Surrogate-model predictions

Compound, Functional, Remark, W_sep [J m-2]
film of perovskite calcium stannate (100) on rhombohedral lanthanum aluminate (112̄0), ML-predicted r2SCAN+rVV10, -, 3.72
film of NbIr(110) on titanium hydride (112), ML-predicted r2SCAN+rVV10, -, 3.34
film of potassium nickel trifluoride (100) on tetragonal hafnium oxide (001), ML-predicted r2SCAN+rVV10, -, 1.1
Pm-3m YbIn(110) on Fd-3m ZrMo2(111), ML-predicted r2SCAN+rVV10, -, 3.23
film of Ta₅B₆(010) on neodymium(0001), ML-predicted r2SCAN+rVV10, -, 3.66
film of magnesium germanide (110) on zinc germanium phosphide (110), ML-predicted r2SCAN+rVV10, -, 1.47
rhenium(0001) coating on antimony trioxide (100) (valentinite type), ML-predicted r2SCAN+rVV10, this method failed a lab check: a work of adhesion's change between two substrates, 0.7
P63/mmc Zr(0001) on R-3m YOF(01-12), ML-predicted r2SCAN+rVV10, this method failed a lab check: work of separation, 1.42
film of scandium trialuminide (111) on lithium oxide (111), ML-predicted r2SCAN+rVV10, this method failed a lab check: work of separation, 0.74
film of niobium arsenide (001) on ruthenium diphosphide (010), ML-predicted r2SCAN+rVV10, this method failed a lab check: work of separation, 3.88
film of barium hydride iodide (001) on lanthanum nitride (100), ML-predicted r2SCAN+rVV10, -, 0.26
silver(001) coating on beryllium aluminate (101) (olivine type), ML-predicted r2SCAN+rVV10, this method failed a lab check: a work of adhesion's change between two substrates, 0.85